Estimates from a network trained on simulations for possibly hypothetical materials

| formula | symmetry | case | method | remark | result |
|---|---|---|---|---|---|
| AlGaN2(100) [Pmc2_1] [wurtzite (11-20)] on top of KErS2(10-14) [R-3m] | - | - | ML-r2SCAN+rVV10 with HSE06 band edges | 4f levels left out | valence-band edge of the film above that of the substrate -0.22 eV |
| Ag2Sn2Sb2Se5S | Pc | (010) surface | ML-DFT-r2SCAN | - | ionization potential 5.21 eV |
| Nb2InN | No. 164 | neutral nitrogen vacancy, under nitrogen-rich conditions | ML-DFT-r2SCAN | - | E_f 2.96 eV |
| amorphous Ga2Ge2O7 on Si | - | - | ML-r2SCAN with hybrid band edges | a learned potential made the glass; this method failed a lab check | electron barrier height -0.13 eV |